tetragonal NiCl2 (space group No. 136), (110) slab; ML-r2SCAN; γ_surf: 0.3 J/m²
orthorhombic AuCuSi (space group No. 42), (111) slab; ML-r2SCAN+rVV10; γ_surf: 1.0 J/m²
rhombohedral RbTlB7Br23 (space group No. 148), (14-50) slab; ML-r2SCAN+rVV10; γ_surf: 0.1 J/m²
tetragonal La2Ga3Cu9Mo20Rh6 (space group No. 123), (101) slab; ML-r2SCAN; γ_surf: 2.2 J/m²